Estimated by a model fitted to DFT

We ran ML-estimated HSE on Lu on Ti's site next to Ni on Ti's site in anatase TiO2 (I41/amd) and found that its complex binding energy for Lu(Ti)^0 + Ni(Ti)^0 ⇌ (Lu(Ti)-Ni(Ti))^0 (energy released on pairing) is 0.46 eV.
We ran estimated HSE on Li on Ga's site next to interstitial Ni in wurtzite GaN (P63mc) and found that its complex binding energy for Li(Ga)^- + Ni(i)^+ ⇌ (Li(Ga)-Ni(i))^0 (energy released on pairing) is 2.98 eV.
We ran ML-estimated HSE on the complex formed by a vanadium interstitial and an Ag substitutional in Si and found that its complex binding energy for EF = Ev + Eg/2 (energy released on pairing) is 1.63 eV.
When the complex formed by a vacant O site and Si on the O site (Va(O)–Si(O)) in α-SnO (P4/nmm) is calculated with ML-predicted HSE, the complex binding energy for neutral defects (energy released on pairing) is 0.73 eV.
We ran ML-estimated HSE on C on O's site next to Sr on Zn's site in wurtzite ZnO (P63mc) and found that its complex binding energy for neutral defects (energy released on pairing) is -0.16 eV.
We ran ML-predicted HSE on the complex formed by a C interstitial and Zn on the Ga site (C(i)–Zn(Ga)) in GaAs and found that its complex binding energy for p-type limit, EF = Ev (energy released on pairing) is 1.04 eV.
We ran ML-predicted HSE on the complex formed by Ta on the Sn site and Cl on the O site (Ta(Sn)–Cl(O)) in rutile SnO2 and found that its complex binding energy for EF = Ev + Eg/2 (energy released on pairing) is -0.48 eV.
We ran ML-predicted HSE on the complex formed by Na on the Zr site and Al on the Zr site (Na(Zr)–Al(Zr)) in ZrSiO4 (I41/amd) and found that its complex binding energy for EF = Ev + Eg/2 (energy released on pairing) is -0.67 eV.